Q: What does ML-r2SCAN+rVV10 give for CaGeSe2 (space group Pmn2_1) (temperature: 300)?
A: The mean lattice thermal conductivity with one isotope of each element at 300 K by the Boltzmann equation in r2SCAN is 2.75 W/(m K).

Task: estimate the ML-r2SCAN+rVV10 result for strontium tin selenide (SrSnSe3) (space group P2_1/c).
Answer: mean lattice thermal conductivity with one isotope of each element at 300 K by the Boltzmann equation in r2SCAN 0.61 W/(m K)

Q: What does ML-r2SCAN give for Be8GeSi2As2Se7 (space group Pmm2)?
A: The mean lattice thermal conductivity with one isotope of each element at 300 K by the Boltzmann equation in r2SCAN is 79 W/(m K).

Task: estimate the ML-r2SCAN result for AgSbSiO5 (space group Pnna) (at 300 kelvin).
Answer: isotopically pure lattice thermal conductivity 2.17 W/(m K)

Task: estimate the ML-r2SCAN+U result for holmium chromium gallium oxide (HoCrGaO6) (space group P-31c) (at 300 kelvin).
Answer: isotopically pure lattice thermal conductivity 3.9 W/(m K)

Q: What does ML-r2SCAN+U give for CrCu3Ag3H2F10 (space group P2_1/m) (at 300 kelvin)?
A: The isotopically pure lattice thermal conductivity is 0.92 W/(m K).

Q: What does ML-r2SCAN give for silver magnesium vanadium oxide (AgMgVO4) (space group I-4) (at 300 kelvin)?
A: The isotopically pure lattice thermal conductivity is 1.48 W/(m K).

Q: What does ML-r2SCAN+rVV10 give for CaMgInSiSb (space group P3m1)?
A: The mean lattice thermal conductivity with one isotope of each element at 300 K by the Boltzmann equation in r2SCAN is 2.98 W/(m K).

Task: estimate the ML-r2SCAN+rVV10 result for Ba2SCl2 (space group R-3m).
Answer: mean lattice thermal conductivity with one isotope of each element at 300 K by the Boltzmann equation in r2SCAN 2.55 W/(m K)

Task: estimate the ML-r2SCAN result for niobium oxide (Nb2O5) (space group I-4m2) (at 300 kelvin).
Answer: isotopically pure lattice thermal conductivity 6.7 W/(m K)

Task: estimate the ML-r2SCAN result for LaAsO4 (space group C2/c).
Answer: mean lattice thermal conductivity with one isotope of each element at 300 K by the Boltzmann equation in r2SCAN 4.0 W/(m K)

Q: What does ML-r2SCAN+rVV10 give for silver yttrium selenide (AgY5Se8) (space group P-42m) (at 300 kelvin)?
A: The isotopically pure lattice thermal conductivity is 1.18 W/(m K).

Q: What does ML-r2SCAN give for magnesium beryllium selenide (MgBe15Se16) (space group R3m) (temperature: 300)?
A: The mean lattice thermal conductivity with one isotope of each element at 300 K by the Boltzmann equation in r2SCAN is 51 W/(m K).

Q: What does ML-r2SCAN give for B6AsP5 (space group C222) (at 300 kelvin)?
A: The isotopically pure lattice thermal conductivity is 255 W/(m K).

Q: What does ML-r2SCAN give for Tl2Ag2HgZn3As4Se12 (space group C2) (temperature: 300)?
A: The mean lattice thermal conductivity with one isotope of each element at 300 K by the Boltzmann equation in r2SCAN is 0.269 W/(m K).

Q: What does ML-r2SCAN+rVV10 give for W2Fe2GaSb (space group I-42d) (temperature: 300)?
A: The mean lattice thermal conductivity with one isotope of each element at 300 K by the Boltzmann equation in r2SCAN is 19.3 W/(m K).

Task: estimate the ML-r2SCAN+U result for Y2Zn4HfO4S5 (space group P-4m2) (at 300 kelvin).
Answer: isotopically pure lattice thermal conductivity 7.5 W/(m K)

Task: estimate the ML-r2SCAN result for C15H17N3O (space group P-1) (at 300 kelvin).
Answer: isotopically pure lattice thermal conductivity 1.64 W/(m K)

Q: What does ML-r2SCAN give for aluminum zinc mercury telluride (Al6ZnHg2Te12) (space group P-1)?
A: The mean lattice thermal conductivity with one isotope of each element at 300 K by the Boltzmann equation in r2SCAN is 1.04 W/(m K).

Q: What does ML-r2SCAN+rVV10 give for Si3C2S2 (space group P-4m2) (at 300 kelvin)?
A: The isotopically pure lattice thermal conductivity is 128 W/(m K).

Q: What does ML-r2SCAN give for RhPTe (space group P2_13) (at 300 kelvin)?
A: The isotopically pure lattice thermal conductivity is 29.6 W/(m K).

Task: estimate the ML-r2SCAN+U result for AgPbPuO5 (space group C2/c) (at 300 K).
Answer: isotopically pure lattice thermal conductivity 1.26 W/(m K)

Q: What does ML-r2SCAN give for yttrium sulfide (Y6S11) (space group P2/c) (at 300 kelvin)?
A: The isotopically pure lattice thermal conductivity is 2.49 W/(m K).

Q: What does ML-r2SCAN+rVV10 give for RbCdCl3 (space group Pnma) (at 300 K)?
A: The isotopically pure lattice thermal conductivity is 0.90 W/(m K).

Task: estimate the ML-r2SCAN result for YAg3Sb2S8 (space group C2/c) (at 300 K).
Answer: isotopically pure lattice thermal conductivity 0.58 W/(m K)

Q: What does ML-r2SCAN give for TlYMo2O8 (space group P1) (at 300 K)?
A: The isotopically pure lattice thermal conductivity is 1.11 W/(m K).

Task: estimate the ML-r2SCAN result for La4N2Te2Se (space group C2/m).
Answer: mean lattice thermal conductivity with one isotope of each element at 300 K by the Boltzmann equation in r2SCAN 2.89 W/(m K)

Q: What does ML-r2SCAN+rVV10 give for Mn3Ge6Te4As3Se2 (space group P-43m) (temperature: 300)?
A: The mean lattice thermal conductivity with one isotope of each element at 300 K by the Boltzmann equation in r2SCAN is 3.7 W/(m K).

Task: estimate the ML-r2SCAN+rVV10 result for lithium manganese chromium sulfide (Li3MnCr2S6) (space group C2/m) (at 300 kelvin).
Answer: isotopically pure lattice thermal conductivity 4.2 W/(m K)

Task: estimate the ML-r2SCAN result for CsVCu2Te7Se3 (space group Ama2) (at 300 kelvin).
Answer: isotopically pure lattice thermal conductivity 0.34 W/(m K)

Q: What does ML-r2SCAN+U give for Co2(TeO3)F2 (space group Pnma) (at 300 K)?
A: The isotopically pure lattice thermal conductivity is 4.1 W/(m K).

Q: What does ML-r2SCAN give for Ba2TmTaGaO7 (space group P-42m) (temperature: 300)?
A: The mean lattice thermal conductivity with one isotope of each element at 300 K by the Boltzmann equation in r2SCAN is 3.6 W/(m K).